Machine-learning estimates, not calculations

At the ML-r2SCAN+rVV10 level, P42/mnm IrO2(100) on Fm-3m Ir2P(110) shows a work of separation of 2.57 J/m².

At the ML-r2SCAN+rVV10 level, Mo(110) on Nb2C(01−12) (anti-CdI2 structure) (remark: this method has passed no lab check, and failed one on pairs that react) shows a work of separation of 3.99 J/m².